Estimates from a network trained on simulations for materials that may not exist (not first-principles results).

With ML-r2SCAN, we obtain for La2Rh2Ge in Pnma a worst-axis resistivity scaling figure of merit ρ_0 × λ of 42.5 ×10⁻¹⁶ Ω m².